At the ML-r2SCAN level, ErFeBC (P4/nmm) shows a shear modulus of 89 GPa.